Surrogate-model predictions

[ML-r2SCAN+rVV10] Cmcm ZrSi2(021)/Fd-3m YNi2(100): work of separation = 3.37 J m-2
[ML-r2SCAN+rVV10] Fd-3m MgAl2O4(100)/P4/nmm CaHI(001): work of separation = 0.4 J m-2